Estimates, from a fitted model

Columns: ML-estimated point of fusion [kelvins]; ML-estimated average volume per atom [Å^3]
MnAlInTe4 is 1106, 32
MgGe2 is 896, 21
Mn3NiI8 is 854, 33
Rb3CeI6 is 875, 49
Ge0.84Sn0.16S is 821, 22
Y3Tl5 is 1344, 26
lutetium oxyfluoride is 2412, 12.6
Li5Al2 is 745, 17.2
Zr0.7905P0.1395Se2 is 1457, 25
KB3O2 is 1253, 12.8
V0.394Ta0.591Te2 is 1377, 26
In17Ge12 is 487, 25
Cr5As3 is 1441, 14.2
K3In2Br9 is 668, 34
K3TcH6O8 is 588, 13.0
NaGa3Se5 is 1059, 25
Tl0.9Sn0.1 is 527, 28
BaNa2Cu(PO4)2 is 1309, 13.0
PdTi3 is 1516, 16.2
Ba2Tl is 1001, 45
cubic Rb3PrI6 (Fm-3m) is 905, 49
CuBi6Se9 is 941, 28
TbAlI3Br3 is 700, 38
NaAl is 771, 23
Gd2Mo3 is 1678, 21
CuI3 is 508, 36
Cd3Ni2Tb2 is 1105, 21
K15Sm3Eu2Cl30 is 964, 32
TiB4 is 2672, 8.2
HoNi2SbS6 is 1259, 19.3
Ti0.9Ga0.1 is 1649, 17.2
Li2PdGeS4 is 1092, 19.9